Room-temperature ML-estimated c lattice parameter of FeAsSe3 (R-3): 14.4 Å

Room-temperature ML-estimated c lattice parameter of Rh19Mo12Ca5 (P-62m): 3.89 Å

Room-temperature ML-estimated c lattice parameter of Hf2InAs3 (P-4m2): 11.3 Å

Room-temperature ML-estimated c lattice parameter of Ir2GaLiSe6 (P-31c): 12.3 Å